crystal & method & contact potential [eV] \\
\hline
P42/mnm CrO2(100) on Pm-3n W(110) & ML-r2SCAN+rVV10 & 1.96 \\
body-centered cubic Nb(110)/cubic YPt₃(111) interface & ML-r2SCAN+rVV10 & 0.26 \\
tetragonal Pt₂Si(101)/orthorhombic IrSi(011) interface & ML-r2SCAN+rVV10 & 0.07 \\
I4/mcm Zr2Ni(101) on I4/mcm Ta5Si3(101) & ML-r2SCAN+rVV10 & -0.55 \\
rhombohedral Ni₃Se₂(101̄1)/orthorhombic Cu₃Ge(100) interface, coincidence cell 3 & ML-r2SCAN+rVV10 & -0.27 \\
hexagonal Zr(0001)/NaCl-type PaAs(100) interface & ML-r2SCAN+rVV10 & 1.08 \\
body-centered cubic Na(110)/cubic LaZn(111) interface & ML-r2SCAN+rVV10 & -0.60 \\
cubic NbC(100)/tetragonal SrGa₄(112) interface & ML-r2SCAN+rVV10 & -0.24 \\
trigonal Sb₂Te(0001)/rock-salt NbN(100) interface & ML-r2SCAN+rVV10 & 1.25 \\
Fm-3m DyH2(111) on I4/mmm Pa(110) & ML-r2SCAN+rVV10 & -0.68 \\
rhombohedral Ti₈C₅(011̄2)/β-Ta₂N(112̄1̄) interface & ML-r2SCAN+rVV10 & -0.33 \\
tetragonal Pt₂Si(101)/orthorhombic CuTe(001) interface & ML-r2SCAN+rVV10 & 0.33 \\
CrB-type NiB(010)/orthorhombic CuTe(001) interface & ML-r2SCAN+rVV10 & 0.50 \\
B32 LiGa(111)/cubic Ca(111) interface & ML-r2SCAN+rVV10 & 0.05 \\
C15 PrPt₂(111)/cubic ZrN(100) interface & ML-r2SCAN+rVV10 & 1.96 \\
cubic ZrMo₂(110)/body-centered cubic Ta(110) interface, coincidence cell 2 & ML-r2SCAN+rVV10 & -0.97 \\
bct In(001)/cubic VN(100) interface & ML-r2SCAN+rVV10 & 0.29 \\
hexagonal Mg(0001)/orthorhombic CoGe₂(111) interface & ML-r2SCAN+rVV10 & -0.87 \\
face-centered cubic Al(111)/tetragonal Ta₅Ge₃(110) interface & ML-r2SCAN+rVV10 & 0.06 \\
tetragonal TaTe₄(110)/orthorhombic NiSi(111) interface & ML-r2SCAN+rVV10 & -0.60 \\
orthorhombic AuSn₄(110)/orthorhombic Ni₃B(011) interface & ML-r2SCAN+rVV10 & -0.57 \\
Fm-3m NdSb(100) on Fm-3m TiN(100) & ML-r2SCAN+rVV10 & 1.19 \\
Mn5Si3-type Y₅Si₃(0001)/hexagonal Hf₅Ge₃(101̄0) interface & ML-r2SCAN+rVV10 & -0.69 \\
cubic CoSi₂(111)/face-centered cubic Pt(110) interface, coincidence cell 2 & ML-r2SCAN+rVV10 & -0.27 \\
body-centered cubic Mo(100)/orthorhombic Y₃Ge₄(001) interface, coincidence cell 2 & ML-r2SCAN+rVV10 & 0.09 \\
hexagonal ScTe(101̄0)/hexagonal TaB₂(0001) interface & ML-r2SCAN+rVV10 & -1.55 \\
P21/m Nb2Se3(10-1) on P213 CoSi(110) & ML-r2SCAN+rVV10 & -0.35 \\
P63/mmc Zn(0001) on Pnma Co2Si(001) & ML-r2SCAN+rVV10 & -0.52 \\
Pm-3n W(110) on P63/mcm Ti5Si3(0001) & ML-r2SCAN+rVV10 & 1.16 \\
cubic CoSi₂(110)/CrSi2-type TaGe₂(101̄0) interface, coincidence cell 4 & ML-r2SCAN+rVV10 & 1.00 \\
P63/mmc Ru(10-10) on Pm-3m HoTl(110) & ML-r2SCAN+rVV10 & 1.06 \\
Im-3m Fe(100) on P4/mmm TiAlN2(001) [rock salt (100)] & ML-r2SCAN+rVV10 & 2.16 \\